Machine-learning estimates, not calculations

{"compound": "wurtzite ZnO", "system": "Fe substituting for Zn next to N at a site normally held by O", "method": "ML-estimated HSE06", "remark": "shallow levels aren't counted", "transition level below conduction band (+3/+1) [eV]": 2.49}
{"compound": "3C-SiC", "system": "H interstitial in the first coordination shell of a single Cl atom replacing C", "method": "surrogate HSE06", "remark": "shallow levels aren't counted", "CBM-referenced depth of ε(+4/+2) [eV]": 2.08}
{"compound": "hexagonal GaN", "system": "Ge on the Ga site paired with a Ni atom at an interstitial site", "method": "estimated HSE06", "remark": "shallow levels aren't counted", "transition level below conduction band (+3/+2) [eV]": 2.98}
{"compound": "monoclinic HfO2", "system": "Cu interstitial beside an As atom occupying a Hf site", "method": "ML-estimated HSE06", "remark": "shallow levels aren't counted", "charge transition level (+3/+2) below the conduction band minimum [eV]": 3.57}
{"compound": "HfZrO4", "space_group": "Pc", "system": "first-neighbour pair formed by the P-on-O substitution and the Li_i defect, an ordered alloy", "method": "ML-HSE06", "remark": "shallow levels aren't counted", "transition level below conduction band (+4/+2) [eV]": 3.26}
{"compound": "θ-Al2O3", "system": "nearest-neighbor pair of a C_i interstitial and an Al vacancy", "method": "ML-predicted HSE06", "remark": "shallow levels aren't counted", "+2/+1 transition level relative to the CBM (downward) [eV]": 5.86}
{"compound": "2H-AlN", "system": "Zr occupying one Al site in the first coordination shell of one Sc atom in place of a host Al atom", "method": "surrogate HSE06", "remark": "shallow levels aren't counted", "CBM-referenced depth of ε(0/-1) [eV]": 0.59}
{"compound": "zinc-blende SiGe", "space_group": "F-43m", "system": "nearest-neighbour configuration of the B_Ge substitutional defect and O substituting for Ge, an ordered alloy", "method": "estimated HSE06", "remark": "shallow levels aren't counted", "ε(0/-1) measured down from the conduction band edge [eV]": 0.42}